Rough figures, taken from calculations and perturbed at random

approximate DFT-HSE06 gives Mg on Si's site next to interstitial F in α-quartz SiO2 in P3221 (remark: Mg_Si–F_i(-3) may not be converged; Mg_Si–F_i can rearrange into a lower defect) a (3-/2-) CTL above the VBM of 4.31 eV.